ML-r2SCAN+rVV10 with HSE06 band edges gives monolayer WS2 on CoSi2(111) (remark: this method failed a lab check) a Schottky barrier Φn of 1.32 eV.
ML-r²SCAN gives the SnIrLa(1 1 0) surface in P213 a vacuum work function of 3.02 eV.
ML-r2SCAN+rVV10 gives amorphous Sn26Zn9Se65 (remark: a learned potential made the glass) a formation energy of -0.31 eV per atom.
ML-r2SCAN+rVV10 predicts that CdGa2S4 in C2/m has an average lattice thermal conductivity κL at 300 K without isotope scattering (Boltzmann transport equation, r2SCAN) of 3.6 W m⁻¹ K⁻¹.
ML-r²SCAN predicts that HfFe2Si in Fm-3m has a me* of 2.20 m_0.
ML-r²SCAN gives Al6Mn2Ca in P4/mmm an estimated VBM–CBM gap of 0.00 eV.
ML-r²SCAN gives melt-quenched amorphous W66Co28B6 (remark: a learned potential made the glass) a mass density of 16.34 g/cm3.
ML-r2SCAN+rVV10 predicts that glassy 77.3TiO2–20.9Ta2O5–1.8Nb2O5 (mol%) (remark: a learned potential made the glass) has a mass density of 5.50 g/cm3.